Assume the ML-estimated energy gap of AgLaTeO is 1.93 electron-volts.